Surrogate-model predictions

| Formula | System | Method | Pair binding energy (K_i(+1) + Si_i(-1) → K_i–Si_i(0)) [eV] |
|---|---|---|---|
| α-quartz SiO2 | interstitial K next to interstitial Si | ML-HSE06 | 2.08 |